Properties predicted by machine learning for materials that may not exist

formula  functional  remark  electron barrier [eV]
Ag contact to AlGaN₂ (101̄0)  ML-r2SCAN with HSE06 band edges  this method failed a lab check  2.17
Y₃Ge₅ contact to 3C-SiC (100)  ML-r2SCAN with HSE06 band edges  this method failed a lab check  0.31
RhGa contact to Cd₂SeTe (001)  ML-r2SCAN with HSE06 band edges  this method failed a lab check  0.10
PdSb₂ contact to O-terminated diamond (100)  ML-r2SCAN with HSE06 band edges  this method failed a lab check  2.93
RhIn contact to InAs (100)  ML-r2SCAN with HSE06 band edges  this method failed a lab check  -0.35
Pd₃Sn contact to 4H-SiC (0001)  ML-r2SCAN with HSE06 band edges  this method failed a lab check  1.51
HfMo₂ contact to ZnO (0001)  ML-r2SCAN with HSE06 band edges  this method failed a lab check  -0.28
PtSn₄ contact to SiGe (100)  ML-r2SCAN with HSE06 band edges  this method failed a lab check  0.78